Please note that all values here are machine-learned estimates of the indicated method's results, not actual calculations or measurements. Some random noise has been added.

In this work, the interfacial segregation energy for the Pd2Si/SiGe (110) interface with C occupying one Si site (remark: an idealized interface) at the ML-DFT (r2SCAN) level is -0.52 eV.
Turning to one vanadium atom in an interstitial position sitting between the Er3Si5 film and the Si (110) surface (remark: an idealized interface), the ML-DFT (r2SCAN) segregation energy per dopant atom amounts to -2.2 eV.
According to ML-DFT (r2SCAN), the dopant segregation energy (positive if the dopant prefers the semiconductor interior to every interface site) for Co at an interstitial site at an interface site in the ZrW2 (relaxed from COD 1540828)/Si (110) stack (remark: an idealized interface) equals about -1.7 eV.
The ML-DFT (r2SCAN) value of the interface segregation energy (lowest-energy interface site minus semiconductor bulk site) for P on the Si sublattice at the plane of contact between MoN (rock salt) and Si (100) (remark: an idealized interface) is about -1.33 eV.
Property: interface segregation energy (lowest-energy interface site minus semiconductor bulk site); system: PdGe on Si (100) with substitutional Ga on the Si site at the interface (remark: an idealized interface); ML-DFT (r2SCAN) value: -0.7 eV.
The minimum segregation energy (interface minus semiconductor interior, at the most favourable site) obtained with ML-DFT (r2SCAN) for the Cl_i defect where BaGe meets Si (111) (remark: an idealized interface) is -6.35 eV.
In ML-DFT (r2SCAN), the bulk-to-interface transfer energy (dopant energy at the best interface site minus that in the semiconductor) associated with interstitial Au at the interface of ZrSi (FeB type) on Si (110) (remark: an idealized interface) is about -2.58 eV.
The ML-DFT (r2SCAN) data give the interfacial dopant segregation energy for As substituting for Si at the interface that SiGe (100) forms with V3Ge (remark: an idealized interface) as -1.8 eV.
For Sb occupying one Si site at the junction of K and Si (100) (remark: an idealized interface), the interface segregation energy (referenced to the dopant inside the semiconductor, negative if the best interface site attracts it) expected from ML-DFT (r2SCAN) is -1.5 eV.
For an interface between Os and Si (100) containing the C-on-Si substitution (remark: an idealized interface), ML-DFT (r2SCAN) gives the dopant segregation energy (positive if the dopant prefers the semiconductor interior to every interface site) as -0.8 eV.
For the segregation energy (energy change on moving the dopant from inside the semiconductor to its most stable interface site) for Ru at an interstitial site at the Y2O3/Si (100) interface (remark: an idealized interface; a learned potential made the glass), the ML-DFT (r2SCAN) value is -0.30 eV.
Evaluating the energy of segregation (dopant at the optimal interface site minus dopant in the semiconductor) for TaSi2 (CrSi2 type) on Ge (110) with B occupying one Ge site at the interface (remark: an idealized interface) with ML-DFT (r2SCAN) gives about -0.2 eV.
The table lists the ML-DFT (r2SCAN) bulk-to-interface transfer energy (dopant energy at the best interface site minus that in the semiconductor) for C at an interstitial site at the boundary between Ge (111) and a film of Pt (remark: an idealized interface) as about -1.6 eV.
In the case of Te on the Si sublattice at the plane of contact between Sn and Si (110) (remark: an idealized interface), the segregation energy from ML-DFT (r2SCAN) is -1.8 eV.
Modelling a single P atom replacing Si at the boundary between Si (111) and a film of Mg (remark: an idealized interface) with ML-DFT (r2SCAN), one finds that the segregation energy is about -0.78 eV.
Note on an interstitial Pt atom placed at the Cr-on-Si (111) interface (remark: an idealized interface): best-site segregation energy (interface minus semiconductor interior) with ML-DFT (r2SCAN) is -2.9 eV.
